Estimated by a model fitted to DFT

formula; symmetry; system; method; remark; result
alpha-quartz SiO2; P3221; nearest-neighbor pair of an extra, interstitial carbon atom and strontium replacing a silicon atom; ML-estimated HSE06; shallow levels aren't counted; thermodynamic -1/-2 level above the valence band 6.03 eV
monoclinic HfO2; -; aluminum replacing a hafnium atom next to a hafnium vacancy; surrogate HSE06; shallow levels aren't counted; location of ε(-3/-5) above the valence band edge 2.46 eV